Note: every value here is a machine-learned estimate of the named method's result; none was calculated or measured. Some random noise has been added.

For a system consisting of the nearest-neighbour pair of the S_i defect and the Ru interstitial in HfSiO4, the estimated HSE06 binding energy (neutral pair relative to its separate neutral parts, positive if bound) is about 3.2 eV.
System: Zr-ended aluminium diboride-type ZrB2(0001) coated with Ce(001), with 1.2e15 N atoms per square centimetre at the boundary (remark: not checked against measurements); functional: estimated r2SCAN; separation energy per unit area (after relaxation, impurity kept on the side that minimizes the energy): about 4.03 J/m².
The entry for SiGe (F-43m) with the Be-on-Ge substitution sitting right next to one vanadium atom in an interstitial position records the estimated HSE06 binding energy (separated minus paired, all defects neutral) as 2.01 eV.
In estimated r2SCAN+rVV10, the interfacial work of separation associated with a film of TiN(001) on YTaO4(010) (M′-fergusonite structure) with 3.7 atoms/nm² of Cr at the interface (remark: this method failed a lab check: a work of adhesion's change between two substrates) is 1.3 J/m2.
Estimated r2SCAN | an overlayer of Pt(001) on β-silicon nitride-type Si3N4(0001) with P at an areal density of 6.7 nm^-2 at the buried interface (remark: not checked against measurements) | relaxed separation work (lower of the values for leaving the impurity on the film or on the substrate) | 1.1 J/m²
Estimated HSE06 predicts the complex binding energy (sum of the two neutral formation energies minus that of the neutral pair) for the Nb_i defect paired with a single N atom replacing F at nearest-neighbour distance in fluorite CaF2 to be about 8.1 eV.
For interstitial Li where CoSi meets Ge(001) (remark: an idealized interface), we find the estimated r2SCAN segregation energy (best interface site versus semiconductor bulk, negative values favour pile-up) to be about -1.4 eV.
Applied to a single Pt interstitial attached to a vacancy decorated with three Bi on adjacent substitutional sites in Si (Fd-3m) (remark: all defects neutral), estimated HSE06 gives the stepwise interstitial binding energy as 1.1 eV.
Q: What is the estimated HSE06 defect-defect binding energy for zircon, ZrSiO4 with substitutional Ag on the Si site sitting right next to an interstitial B atom (remark: all defects neutral)? A: 7.5 eV.
Applied to the 1NN complex of the Cr interstitial with P at a site normally held by Ge in germanium, estimated HSE06 gives the binding energy (separated minus paired, all defects neutral) as 0.8 eV.
The estimated r2SCAN data give the impurity-modified work of separation for Al(111) on YB6(111) (calcium hexaboride structure) with a sheet density of 9.2e14 F atoms per cm² where the two meet (remark: not checked against measurements) as 0.7 J/m2.
For a vacant Se site next to Li at a site normally held by W in monolayer WSe2, the pair binding energy (neutral charge states, negative if unbound) at the estimated HSE06 level of theory is 1.67 eV.
If you need the stepwise interstitial binding energy for the defect in germanium made by adding an extra Pt atom between lattice sites to the Se3V cluster (remark: all defects neutral), estimated HSE06 gives about 1.7 eV.
With estimated r2SCAN, the interface segregation energy (lowest-energy interface site minus semiconductor bulk site) for Sb on a host lattice site at the interface that SiGe(001) forms with Ag (remark: an idealized interface) is about -0.95 eV.
Estimated separation energy per unit area (after relaxation, impurity kept on the side that minimizes the energy) for Ni(001) on rock salt-type LiF(110) with a sheet density of 1.3e15 N atoms per cm² between them (remark: not checked against measurements) (estimated r2SCAN): about 0.2 J/m2.
In the case of Fe at a site normally held by Ga and a vacancy left by a missing Zn atom side by side in InGaZnO4, the neutral-pair binding energy (positive when the pair is more stable than its separate neutral parts) from estimated HSE06 is 1.35 eV.
With estimated r2SCAN, the interfacial segregation energy for one B atom in place of a host Si atom at the interface of Si(001) with an overlayer of Co (remark: an idealized interface) is -1.3 eV.
Within estimated HSE06, the pair binding strength (energy by which the neutral pair lies below its separate neutral constituents) for the centre in rhombohedral LaAlO3 resulting from the capture of an interstitial Al atom by the O monovacancy comes to about 1.8 eV.
